Machine-learning estimates, not calculations

Q: What does surrogate r²SCAN+rVV10 give for the body-centered tetragonal In(001)/Pu2C3-type Y$_2$C$_3$(100) interface?
A: The ideal work of separation (W$_{sep}$) is 1.6 J/m2.

Q: What does surrogate r²SCAN+rVV10 give for Pnma IrGe(001) on Fm-3m PbSe(100) (remark: this method failed a lab check: work of separation)?
A: The ideal work of separation (W$_{sep}$) is 1 J/m2.

Task: estimate the surrogate r²SCAN+rVV10 result for Sc(0001) on CdF$_2$(111) (remark: this method failed a lab check: a work of adhesion's change between two substrates).
Answer: separation work 3.8 J/m2

Q: What does surrogate r²SCAN+rVV10 give for Pa-3 RuSe2(100) on P4mm PbTiO3(210)?
A: The ideal work of separation (W$_{sep}$) is 1 J/m2.

Task: estimate the surrogate r²SCAN+rVV10 result for Fm-3m HfB12(111) on Im-3m K(110).
Answer: ideal work of separation (W$_{sep}$) 1.6 J/m2

Q: What does surrogate r²SCAN+rVV10 give for Pm-3m Cu3Au(110) on P4/mmm FePt(101)?
A: The ideal work of separation (W$_{sep}$) is 2.9 J/m2.

Task: estimate the surrogate r²SCAN+rVV10 result for the tetragonal SrHCl(001)/tetragonal CdSnAs$_2$(100) interface.
Answer: ideal work of separation (W$_{sep}$) 0.2 J/m2

Q: What does surrogate r²SCAN+rVV10 give for the cubic LuMg(110)/tetragonal MgH$_2$(100) interface (remark: this method failed a lab check: work of separation)?
A: The ideal work of separation (W$_{sep}$) is 1.7 J/m2.

Q: What does surrogate r²SCAN+rVV10 give for the B2 VTc(100)/tetragonal GeO$_2$(100) interface (remark: this method failed a lab check: work of separation)?
A: The ideal work of separation (W$_{sep}$) is 3.3 J/m2.

Q: What does surrogate r²SCAN+rVV10 give for the CsCl-type NdZn(110)/cubic LaNi$_2$(111) interface?
A: The ideal work of separation (W$_{sep}$) is 2.1 J/m2.

Q: What does surrogate r²SCAN+rVV10 give for the cubic VN(100)/tetragonal MnAl(001) interface?
A: The ideal work of separation (W$_{sep}$) is 4.1 J/m2.

Task: estimate the surrogate r²SCAN+rVV10 result for the face-centered cubic Ni(111)/cubic HfO$_2$(111) interface (remark: this method failed a lab check: work of separation).
Answer: ideal work of separation (W$_{sep}$) 1.2 J/m2

Task: estimate the surrogate r²SCAN+rVV10 result for Fm-3m LaTe(100) on I41/amd MoB(001).
Answer: ideal work of separation (W$_{sep}$) 2.1 J/m2

Q: What does surrogate r²SCAN+rVV10 give for the fcc Pt(110)/D03 LaMg$_3$(110) interface?
A: The ideal work of separation (W$_{sep}$) is 4.6 J/m2.

Q: What does surrogate r²SCAN+rVV10 give for P4/mmm TiAl(110) on P-3m1 Sm2O2Se(01-11) (remark: this method failed a lab check: work of separation)?
A: The ideal work of separation (W$_{sep}$) is 1.7 J/m2.

Task: estimate the surrogate r²SCAN+rVV10 result for Fm-3m ErSb(100) on Pm-3m Sc3InN(100).
Answer: ideal work of separation (W$_{sep}$) 2.5 J/m2

Task: estimate the surrogate r²SCAN+rVV10 result for P63/mmc AuSn(10-11) on P4/nmm PrOI(001) (remark: this method failed a lab check: work of separation).
Answer: ideal work of separation (W$_{sep}$) 0.3 J/m2

Q: What does surrogate r²SCAN+rVV10 give for Fm-3m InTe(110) on Im-3m V(110)?
A: The ideal work of separation (W$_{sep}$) is 2.4 J/m2.

Q: What does surrogate r²SCAN+rVV10 give for the hexagonal MoS$_2$(0001)/trigonal MgBr$_2$(0001) interface?
A: The ideal work of separation (W$_{sep}$) is 0.2 J/m2.

Task: estimate the surrogate r²SCAN+rVV10 result for the body-centered tetragonal In(001)/PuBr3-type DyCl$_3$(001) interface (remark: this method failed a lab check: work of separation).
Answer: ideal work of separation (W$_{sep}$) 0.4 J/m2

Task: estimate the surrogate r²SCAN+rVV10 result for the tetragonal ZrSiS(001)/tetragonal Ta$_2$B(001) interface.
Answer: ideal work of separation (W$_{sep}$) 3 J/m2

Q: What does surrogate r²SCAN+rVV10 give for P42/mnm TiO2(101) on P-3m1 MgBe2N2(10-11)?
A: The ideal work of separation (W$_{sep}$) is 1.3 J/m2.

Q: What does surrogate r²SCAN+rVV10 give for the tetragonal Ta$_2$Se(001)/cubic SrMg(110) interface?
A: The ideal work of separation (W$_{sep}$) is 1 J/m2.

Task: estimate the surrogate r²SCAN+rVV10 result for the tetragonal MnIr(101)/α-V$_3$S(101) interface.
Answer: ideal work of separation (W$_{sep}$) 3.7 J/m2

Q: What does surrogate r²SCAN+rVV10 give for the orthorhombic Fe$_3$Al$_2$Si$_4$(010)/cubic AlAs(110) interface (remark: this method failed a lab check: work of separation)?
A: The ideal work of separation (W$_{sep}$) is 1.9 J/m2.

Q: What does surrogate r²SCAN+rVV10 give for the tetragonal ZrH$_2$(112)/SiO$_2$(001) [I$\bar{4}$2d] interface (remark: this method failed a lab check: work of separation)?
A: The ideal work of separation (W$_{sep}$) is 2.3 J/m2.

Task: estimate the surrogate r²SCAN+rVV10 result for the hexagonal NaO(10$\bar{1}$0)/chalcopyrite CuAlTe$_2$(110) interface.
Answer: ideal work of separation (W$_{sep}$) 1.2 J/m2

Task: estimate the surrogate r²SCAN+rVV10 result for the delafossite PtCoO$_2$(01$\bar{1}$2)/cubic Li$_2$S(110) interface (remark: this method failed a lab check: work of separation).
Answer: ideal work of separation (W$_{sep}$) 1 J/m2

Q: What does surrogate r²SCAN+rVV10 give for the orthorhombic NbB(001)/orthorhombic Nb$_3$B$_4$(101) interface?
A: The ideal work of separation (W$_{sep}$) is 4.5 J/m2.

Task: estimate the surrogate r²SCAN+rVV10 result for the orthorhombic Fe$_3$C(110)/rhombohedral RbYS$_2$(10$\bar{1}$4) interface (remark: this method failed a lab check: work of separation).
Answer: ideal work of separation (W$_{sep}$) 1.2 J/m2

Task: estimate the surrogate r²SCAN+rVV10 result for the cubic ScB$_{12}$(100)/CsCl-type PrCd(110) interface.
Answer: ideal work of separation (W$_{sep}$) 2.8 J/m2

Task: estimate the surrogate r²SCAN+rVV10 result for P63/mmc Er(0001) on Fm-3m CaSe(100) (remark: this method failed a lab check: work of separation).
Answer: ideal work of separation (W$_{sep}$) 1 J/m2